1. Au2Rh5InZnAl [P4/mmm]: ML-r²SCAN G 68 GPa
2. barium zinc titanium nitride (Ba2Zn2TiN4) [P4_2/mcm]: ML-r²SCAN clamped-ion permittivity ε_∞ computed with the r2SCAN functional 6.8